# A fitted model's guesses for materials that may not exist

ML-DFT-r2SCAN run on orthorhombic Fe4Co4Ga4SnSb3 in Cmmm, no. 65, neutral Co vacancy (V_{Co}), Co-rich finished: energy of formation = -0.08 eV
ML-r2SCAN+U run on cubic TiSnF4 in P4132, no. 213 finished: electron effective mass m* = 8.7 m₀
ML-DFT-r2SCAN run on cubic La10Cu4Mo3Ru3 in I213, no. 199 finished: formation energy = -0.09 eV per atom
ML-DFT-r2SCAN run on RhAs on Ga2AsSb(110) finished: interface energy = 0.50 J/m2
an ML model of a dielectric-dependent hybrid+SOC run on NaNb0.75Sb0.25O3/PbTiO3 heterostructure grown on SrTiO3(001) (remark: this method failed a lab check) finished: valence band offset (NaNb0.75Sb0.25O3 relative to PbTiO3) = -1.49 eV
ML-r2SCAN+rVV10 with HSE06 band edges run on hexagonal Co(0001)/trigonal HfS2(0001) interface (remark: this method failed a lab check) finished: electron barrier height = 0.23 eV
ML-DFT-r2SCAN run on monoclinic Na2Li2IrO4 in C2/m, no. 12, at 300 K finished: lattice thermal conductivity κl in the absence of isotopic disorder = 5.9 W m⁻¹ K⁻¹
ML-r2SCAN+rVV10 run on amorphous Si56Al24B20 oxynitride with 37% N (remark: a learned potential made the glass) finished: density = 2.61 g/cm³
ML-DFT-r2SCAN run on ZrCu5 in contact with CdSe(000-1) finished: interface energy = 0.05 J/m2
ML-DFT-HSE06 run on LiNiFeF6 in P-31c finished: high-frequency dielectric constant ε∞ = 2.46
ML-DFT-r2SCAN run on Nb3Mg gate electrode on ZrO2, interfacial oxygen 4.5 nm⁻² (remark: a learned potential made the glass; this method failed a lab check) finished: effective work function (EWF) = 3.66 eV
ML-DD-RSH-CAM run on BaSe in Fm-3m, Se vacancy (remark: further charges may be stable) finished: (0/+1) CTL above the VBM = 3.16 eV
ML-r2SCAN+rVV10 with HSE06 band edges run on Cu(111)/NaF(110) finished: electron barrier height = 3.72 eV
ML-r2SCAN+rVV10 run on monoclinic Ba2TiO4(001) grown on tetragonal BiOI(001) (remark: this method failed a lab check) finished: W_sep = 0.24 J/m2
ML-r2SCAN, without spin-orbit coupling, over all directions run on monoclinic Al8Ga16AsN23 in Pm, no. 6 finished: electron effective mass m* = 0.242 m₀
ML-r2SCAN+rVV10 with HSE06 band edges run on trigonal Sb2Te(0001)/tetragonal Bi2O2Se(112) interface (remark: this method failed a lab check) finished: electron barrier height = 0.01 eV
ML-r2SCAN on a learned potential's paths run on orthorhombic BaYO(BO3) in Ama2, no. 40, vacancy-mediated B self-diffusion, ion charge: 2, path: the easiest finished: diffusion barrier = 1.77 eV
ML-r2SCAN and r2SCAN+rVV10 run on monoclinic SrAsS3 in P21/c, no. 14 finished: total (electronic + ionic) dielectric constant = 9.1
ML-HSE06+D3 run on LiCoPtS4 in Imma finished: estimated bandgap energy = 1.95 eV
ML-r2SCAN+rVV10 run on orthorhombic TiSi(210) grown on hexagonal Mg(10-10) (remark: this method failed a lab check) finished: W_sep = 1.74 J/m2
ML-DFT-r2SCAN run on Li2AgGe in R-3m, (0001) surface finished: surface energy γ = 0.55 J/m2
ML-DFT-r2SCAN run on cubic Ta in Im-3m, no. 229, neutral vacancy (V_{Ta}), Ta-rich finished: energy of formation = 3.15 eV
ML-DFT-HSE06 run on rhombohedral Rb4Hf2B7N8F15 in R3c, no. 161 finished: estimated bandgap energy = 5.06 eV
ML-DFT-r2SCAN run on cubic YbMo in Pm-3m, no. 221, neutral Mo vacancy (V_{Mo}), Mo-rich finished: energy of formation = 0.46 eV
ML-r2SCAN+rVV10 run on non-crystalline Hf–Ta–O (30.3 at.% Hf, 2.6 at.% Ta and 67.1 at.% O) (remark: a learned potential made the glass) finished: density = 9.44 g/cm³
ML-DFT-r2SCAN run on trigonal Mg6In2Sn in P-3m1, no. 164 finished: formation energy = -0.10 eV per atom
ML-DFT-r2SCAN run on orthorhombic HfTaGe(100) surface in Pnma, no. 62 finished: electron work function = 3.94 eV
ML-r2SCAN+rVV10 run on bilayer LaHBr2 (remark: this method failed a lab check) finished: work of separation W_sep = 0.212 J/m2
ML-r2SCAN+rVV10 run on orthorhombic Tm3As2S3 in Amm2, no. 38 (remark: 4f levels left out) finished: estimated bandgap energy = 0.00 eV
ML-r2SCANh run on monoclinic SrCaZn2W3O13 in P21/m, no. 11 finished: total (electronic + ionic) dielectric constant = 14.1
ML-r2SCAN+rVV10 run on La4YON4 in I4/m, (310) surface finished: surface energy γ = 0.99 J/m2
ML-DFT-HSE06 run on trigonal IrPdSn2 in P-3m1, no. 164 finished: estimated bandgap energy = 0.00 eV